Co1 Cu1 La1 Ni1 in Pmmm, No. 47 was studied in ML-r²SCAN, where its elastic constant (C12) equals 76 GPa.
Within ML-r²SCAN, O5 Pa1 Tl1 V1 in C2/c, No. 15 is found to have an elastic constant (C12) of 43 GPa.
Within ML-r²SCAN, Ca3 Nb3 Ta1 Te8 in R-3m, No. 166 is found to have an elastic constant (C12) of 31 GPa.
Within ML-r²SCAN, Ba2 Ga6 Mg1 Nb1 O9 in Fm-3m, No. 225 is found to have an elastic constant (C12) of 72 GPa.
Within ML-r²SCAN, Au12 La4 Pt15 Zn5 in Cmcm, No. 63 is found to have an elastic constant (C12) of 125 GPa.
Mn1 Sn3 W4 in Immm, No. 71 was studied in ML-r²SCAN, where its elastic constant (C12) equals 102 GPa.
Within ML-r²SCAN, LaGa2Si3Bi2Pd2 in P4/m is found to have an elastic constant (C12) of 61 GPa.
Within ML-r²SCAN, LuBiO2 in Cm is found to have an elastic constant (C12) of 59 GPa.
Within ML-r²SCAN, Al1 Mn2 N1 in R-3m, No. 166 is found to have an elastic constant (C12) of 48 GPa.
Ir1 Sc1 Ti1 Zn1 in F-43m, No. 216 was studied in ML-r²SCAN, where its elastic constant (C12) equals 130 GPa.
Within ML-r²SCAN, Mg1 O6 Sc2 Sn1 in R3, No. 146 is found to have an elastic constant (C12) of 140 GPa.
Ge4 Sn1 Sr2 Zn3 in P-4m2, No. 115 was studied in ML-r²SCAN, where its elastic constant (C12) equals 58 GPa.